Surrogate-model predictions:

According to ML-r²SCAN, V_Pt^{0} in LaPd2PtB (space group P4mm) has a change of the net moment by a vacancy of -0.001 μB.

According to ML-r²SCAN+rVV10, a neutral K vacancy in K6AuF12 (space group R-3) has a change of the net moment by a vacancy of 0.494 μB.

According to ML-r²SCAN, V_N^{0} in AsSN (space group P2_1/c) has a change of the net moment by a vacancy of 0.949 μB.

At the ML-r²SCAN level, V_O^{0} in Y3BiO6 (space group Ia-3) shows a change of the net moment by a vacancy of 0.000 μB.

At the ML-r²SCAN level, V_O^{0} in Zr2Ti2Ga2NO (space group P6_3/mmc) shows a change of the net moment by a vacancy of 0.007 μB.

At the ML-r²SCAN level, V_Co^{0} in MnCo2Ga3 (space group P4/mmm) shows a change of the net moment by a vacancy of 1.242 μB.

At the ML-r²SCAN level, V_S^{0} in PtCuZnSiS4 (space group I-4) shows a change of the net moment by a vacancy of 0.000 μB.

At the ML-r²SCAN level, V_O^{0} in Y2MoO6 (space group P2/c) shows a change of the net moment by a vacancy of 1.030 μB.

At the ML-r²SCAN level, V_Ca^{0} in Ca2Mg5Ag3 (space group Cmc2_1) shows a change of the net moment by a vacancy of 0.003 μB.

At the ML-r²SCAN+D4 level, a neutral S vacancy in K8FeSb7S16 (space group P-1) shows a change of the net moment by a vacancy of 0.001 μB.

At the ML-r²SCAN level, V_Hf^{0} in Hf8In5Si15Os12 (space group P2_1) shows a change of the net moment by a vacancy of 0.000 μB.

According to ML-r²SCAN, a neutral Ir vacancy in Hf11Ga14NiIr3 (space group Pmm2) has a change of the net moment by a vacancy of 0.001 μB.